## monoclinic K2SeS4 (C2/c), 300 K
ML-r2SCAN+rVV10 results
lattice thermal conductivity: 0.71 W/(m·K)